These calculated values have been blurred a little, so none is exact

Task: estimate the approximate HSE06 result for an empty O lattice site paired with a single S atom replacing O at nearest-neighbour distance in monoclinic HfO2 (P21/c) (remark: a level of S_O–v_O may be missing).
Answer: position of the +2/+1 level above the VBM 4.21 eV